Properties predicted by machine learning (not calculations).

With ML-r2SCAN, we obtain for B4 Ga2 Mo1 O18 W2 (space group C2/c, monoclinic) an effective LO phonon energy ħω_LO of 82.6 meV.